Estimated by a model fitted to DFT

P4/mmm TiAl(101) on Fm-3m ThO2(110)
functional: ML-r²SCAN+rVV10
remark: this method failed a lab check: work of separation
interfacial work of separation: 1.2 J m-2